ML estimates for possibly hypothetical materials (not simulated directly):

[ML-r2SCAN] LuZr3N5 in P-62m: estimated band-gap energy = 0.26 eV
[ML-r2SCAN] LiMg10O10HF2 in R-3m: electron band mass = 0.55 m_0
[ML-r2SCAN] Ni10LaCa in P6/mmm, (30-31) slab: work function Φ = 3.74 eV
[ML-r2SCAN] MgTi–amorphous HfO2 interface (remark: a learned potential made the glass): unrelaxed work of adhesion = 2.36 J/m2
[ML-r2SCAN+rVV10] TiAl(101) on LaScO3(001) (orthorhombic perovskite structure) (remark: this method failed a lab check): reversible work per unit area to separate the interface into two free surfaces = 1.82 J/m2
[ML-r2SCAN+rVV10 with HSE06 band edges] Fm-3m Cu(100) on Fm-3m K2O(110) (remark: this method failed a lab check): n-type Schottky barrier = 1.13 eV
[ML-HSE06] ScLuO3 in Pnma, (101) slab, from the bulk band edges: ionization potential = 6.22 eV
[ML-r2SCAN] ReCa2O4 in Pbca, (001) slab: ionization potential = 2.41 eV
[ML-r2SCAN+rVV10] film of cubic Li(110) on tetragonal NbP(101) (remark: this method failed a lab check): work per unit area to separate the interface into two free surfaces = 2.54 J/m2
[ML-r2SCAN+rVV10 with HSE06 band edges] tetragonal Rb2CaH4(001)/cubic Ge(110) heterojunction, fit 3: VBM of Rb2CaH4 relative to Ge = -1.17 eV
[ML-r2SCAN] CdMg4La3Rb3Te2Se9 in P1: estimated band-gap energy = 2.41 eV
[ML-r2SCAN] Ti3Mn–amorphous HfO2 interface (remark: a learned potential made the glass; this method failed a lab check): EWF = 3.54 eV
[ML-r2SCAN] WGe2/6H-SiC(0001) interface: interface energy E_int = 2.06 J/m2
[ML-r2SCAN+rVV10] BaMgCa2Sb2O in I4mm, at 300 K: lattice thermal conductivity κ_l in the absence of isotopic disorder = 3.6 W/(m·K)
[ML-r2SCAN] melt-quenched amorphous Si₀.₇₉Y₀.₁₄Ta₀.₀₇Ox (remark: a learned potential made the glass): energy of formation = -3.03 eV/atom
[ML-r2SCAN+rVV10] Ag4ZrSe4 in I-42m (remark: without LO-TO splitting): highest phonon wavenumber at q = 0 (without LO–TO splitting) = 264 cm^-1
[ML-RPBE] K4Y3BiO8 in R-3m, (10-14) surface: H adsorption energy (RPBE) = 0.42 eV
[ML-r2SCAN] Pt8PdIn4Tb2 in Cmm2 (remark: 4f levels left out): estimated band-gap energy = 0.00 eV
[ML-r2SCAN] a-SiO2/(Ac,Ti)O_x/a-HfO2 (Ac:Ti = 75:25 in the interlayer) (remark: a learned potential made the glass; this method failed a lab check; the HfO2 is largely crystalline): V_t shift = -0.493 V
[ML-r2SCAN] Ta4GeCu7 in P3212: G-modulus = 80 GPa
[ML-r2SCAN] Ca4Ga3Si4AgP6 in P-1: bulk modulus K = 69 GPa
[ML-r2SCAN] Zr4C2Sb in Cmcm: G-modulus = 89 GPa
[ML-r2SCAN+rVV10] ScNaCs2Br6 in Fm-3m: electron band mass = 4.0 m_0
[ML-r2SCAN+U] Mn5VTa6O24 in P1: hole effective mass m_h* = 8.0 m_0